These calculated values have been blurred a little, so none is exact

Calculations on the (Sc_{Si} + P_{C}) complex in 4H-SiC with approximate HSE06 yield a transition level above valence band (+1/0) of 0.45 eV. Calculations on the (F_{i} + La_{Zr}) complex in monoclinic ZrO2 (P2_1/c) with approximate HSE06 (remark: the host may rearrange around La_Zr–F_i(0)) yield a transition level above valence band (0/-2) of 2 eV.